Estimates, from a fitted model

ML-estimated band gap energy [electron-volts]
Sr$_{0.4}$Ca$_{0.6}$H$_{2}$: 3.81
GaP0.69N0.31: 1.89
CsErO$_{2}$: 4.74
BaIn2TaAg3Se8: 1.40
FeAs(MoO$_{3}$)$_{3}$: 1.14
CsPbI2.82Br0.18: 1.80
Si$_{0.9}$B$_{0.1}$Ge: 0.90
Sn$_{0.2}$Ge$_{0.8}$Se (#62): 1.07
EuSi0.98Cu2Sn0.02S4: 2.42
Pb$_{2.26}$Sr$_{0.74}$O$_{4}$: 1.68
Cs$_{1.85}$K$_{0.15}$PbF$_{6}$: 5.18
Rb$_{2}$Hf$_{0.97}$Re$_{0.03}$Cl$_{6}$: 3.65
Ca6Al4Sc14O33: 5.67
Ba$_{3}$In$_{2}$(AsO$_{4}$)$_{4}$: 3.55
Rb$_{2}$Ta$_{0.92}$P$_{0.08}$CuS$_{4}$: 2.79
BeGa2O4: 5.65
Cd$_{3}$F$_{20}$Hf$_{3}$Na: 7.54
MnHg$_{3}$Ga$_{2}$Se$_{5}$Te$_{2}$: 1.42
Mg(LaS$_{2}$)$_{2}$: 2.87
Y$_{4}$Re$_{0.15}$Ti$_{0.85}$Se$_{4}$O$_{4}$: 0.27
MnV2SeO8: 1.85
Co4HBr3O4: 2.59
Ga$_{0.9}$Sb$_{1.1}$Te$_{0.06}$: 0.68
As$_{2}$Hg$_{2}$Sr: 0.22